Learned estimates of DFT results for possibly hypothetical materials:

[ML-r2SCAN+rVV10 with HSE06 band edges] CrB4(101) on ScVO4(110) (remark: this method failed a lab check): φ_Bn = 0.41 eV
[ML-r2SCAN+rVV10 with HSE06 band edges] Ti6O(0001) on AlP(110) (remark: this method failed a lab check): φ_Bn = 0.48 eV
[ML-r2SCAN+rVV10 with HSE06 band edges] Co2MnSn(110) on K2PtCl4(111) (remark: this method failed a lab check): φ_Bn = 0.87 eV
[ML-r2SCAN+rVV10 with HSE06 band edges] TiRu(110) on CaGeN2(100) (remark: this method failed a lab check): φ_Bn = 1.95 eV